# Learned estimates of DFT results for real and hypothetical materials (not calculations)

When Hf2Ni10GeAs2 [P4/mmm] is calculated with ML-r2SCAN, the plasma energy is 2.6 eV.